Surrogate-model predictions for possibly hypothetical materials

Formula & Symmetry & Method & E$_{coh}$ per atom [eV atom⁻¹] \\
\hline
WMo$_2$Se$_2$O$_4$ & P3m1, trigonal & ML-r2SCAN+rVV10 & 5.72 \\
Fe$_{14}$GaBe & P3m1, trigonal & ML-DFT (r2SCAN) & 4.50 \\